compound, space group, case, theory, remark, defect formation energy of the 0 charge state for E_F at the valence band edge [eV]
Ca6Sb2AsP, No. 14, "Si incorporated on the P sublattice (Si_P), in the growth that favours it most", ML-r2SCAN+rVV10 with HSE06 band edges, further charges may be stable, 1.6